# Predictions of a model fitted to DFT for materials that may not exist (not first-principles results)

According to ML-r²SCAN+rVV10 with HSE06 band edges, an orthorhombic AlGaN$_{2}$(100) [wurtzite (11-20)]/cubic CdTe(110) heterostructure has a barrier height for holes going from AlGaN$_{2}$ to CdTe of -1.3 eV.